Machine-learning estimates for materials that may not exist (not first-principles results)

Calculations on SrTi4O9 (P4/n) (at 300 K) with ML-r²SCAN yield an isotopically pure lattice thermal conductivity of 5.0 W/(m K).